Approximate values from a learned model (not simulated directly)

When BaMoO3F2 (P2_1) is calculated with ML-r²SCAN (remark: without LO-TO splitting), the highest zone-center phonon frequency is 973 cm-1.